At the ML-r2SCAN with HSE06 band edges level, a Sn/6H-SiC(0001) Schottky junction (remark: this method failed a lab check) shows an n-type Schottky barrier of 1.0 eV.

According to ML-r2SCAN with HSE06 band edges, a NiZn/H-terminated diamond(110) Schottky junction (remark: this method failed a lab check) has an n-type Schottky barrier of 4.9 eV.

According to ML-r2SCAN with HSE06 band edges, a LaNi3/InGaAs2(110) Schottky junction (remark: this method failed a lab check) has an n-type Schottky barrier of -0.2 eV.

According to ML-r2SCAN with HSE06 band edges, a V2AlC/BAs(110) Schottky junction (remark: this method failed a lab check) has an n-type Schottky barrier of 1.3 eV.

According to ML-r2SCAN with HSE06 band edges, a VB2/AlP(001) Schottky junction (remark: this method failed a lab check) has an n-type Schottky barrier of 0.6 eV.

At the ML-r2SCAN with HSE06 band edges level, FeGe on ZnO(10-10) (remark: this method failed a lab check) shows an n-type Schottky barrier of 0.0 eV.

At the ML-r2SCAN with HSE06 band edges level, a ScCo/4H-SiC(0001) Schottky junction (remark: this method failed a lab check) shows an n-type Schottky barrier of 1.3 eV.

At the ML-r2SCAN with HSE06 band edges level, a Ta2AlC/AlSb(001) Schottky junction (remark: this method failed a lab check) shows an n-type Schottky barrier of 0.8 eV.

According to ML-r2SCAN with HSE06 band edges, an AuZn/ZnO(000-1) Schottky junction (remark: this method failed a lab check) has an n-type Schottky barrier of 0.2 eV.

At the ML-r2SCAN with HSE06 band edges level, a Sc3CoC4/CdZnTe2(110) Schottky junction (remark: this method failed a lab check) shows an n-type Schottky barrier of 0.3 eV.

At the ML-r2SCAN with HSE06 band edges level, a WRh3/β-Ga2O3(001) Schottky junction (remark: this method failed a lab check) shows an n-type Schottky barrier of 0.9 eV.

At the ML-r2SCAN with HSE06 band edges level, an YB12/Ge(110) Schottky junction (remark: this method failed a lab check) shows an n-type Schottky barrier of 0.5 eV.

According to ML-r2SCAN with HSE06 band edges, a CoAl/ZnO(000-1) Schottky junction (remark: this method failed a lab check) has an n-type Schottky barrier of -0.1 eV.

At the ML-r2SCAN with HSE06 band edges level, a Sc5Si3/InP(110) Schottky junction (remark: this method failed a lab check) shows an n-type Schottky barrier of 0.2 eV.

At the ML-r2SCAN with HSE06 band edges level, Y5Ge3 on AlGaN2(000-1) (remark: this method failed a lab check) shows an n-type Schottky barrier of 2.0 eV.

According to ML-r2SCAN with HSE06 band edges, a TaB/GaP(110) Schottky junction (remark: this method failed a lab check) has an n-type Schottky barrier of 1.1 eV.

According to ML-r2SCAN with HSE06 band edges, a Fe3Si/Si(110) Schottky junction, with P segregation (remark: this method failed a lab check) has an n-type Schottky barrier of 0.3 eV.

At the ML-r2SCAN with HSE06 band edges level, a Ta/c-BN(110) Schottky junction (remark: this method failed a lab check) shows an n-type Schottky barrier of 3.1 eV.

According to ML-r2SCAN with HSE06 band edges, a Hf2Ga3/Si(111) Schottky junction, with Sn segregation (remark: this method failed a lab check) has an n-type Schottky barrier of 0.4 eV.

At the ML-r2SCAN with HSE06 band edges level, a ScPt/InAlAs2(001) Schottky junction (remark: this method failed a lab check) shows an n-type Schottky barrier of 0.4 eV.

According to ML-r2SCAN with HSE06 band edges, an YAg/CdZnTe2(110) Schottky junction (remark: this method failed a lab check) has an n-type Schottky barrier of 0.2 eV.

At the ML-r2SCAN with HSE06 band edges level, a Zr3Ir/diamond(001) Schottky junction (remark: this method failed a lab check) shows an n-type Schottky barrier of 4.0 eV.

According to ML-r2SCAN with HSE06 band edges, a MgGa2/InGaP2(001) Schottky junction (remark: this method failed a lab check) has an n-type Schottky barrier of 0.7 eV.

At the ML-r2SCAN with HSE06 band edges level, a ZrPd3/CdZnTe2(001) Schottky junction (remark: this method failed a lab check) shows an n-type Schottky barrier of 0.7 eV.

According to ML-r2SCAN with HSE06 band edges, Pd2Ga on GaN(000-1) (remark: this method failed a lab check) has an n-type Schottky barrier of 2.1 eV.

According to ML-r2SCAN with HSE06 band edges, a NbC/InGaAs2(001) Schottky junction (remark: this method failed a lab check) has an n-type Schottky barrier of -0.2 eV.

According to ML-r2SCAN with HSE06 band edges, LaRu2 on Ge(001) (remark: this method failed a lab check) has an n-type Schottky barrier of 0.4 eV.

According to ML-r2SCAN with HSE06 band edges, a TaPt2/SiGe(110) Schottky junction (remark: this method failed a lab check) has an n-type Schottky barrier of 0.8 eV.

According to ML-r2SCAN with HSE06 band edges, a Ti3Rh5/BP(001) Schottky junction (remark: this method failed a lab check) has an n-type Schottky barrier of 1.2 eV.

According to ML-r2SCAN with HSE06 band edges, RhBi2 on Si(001) (remark: this method failed a lab check) has an n-type Schottky barrier of 0.6 eV.

At the ML-r2SCAN with HSE06 band edges level, ScNi2Ga on InAs(001) (remark: this method failed a lab check) shows an n-type Schottky barrier of -0.6 eV.

According to ML-r2SCAN with HSE06 band edges, a NbCr2/GaSb(110) Schottky junction (remark: this method failed a lab check) has an n-type Schottky barrier of 0.3 eV.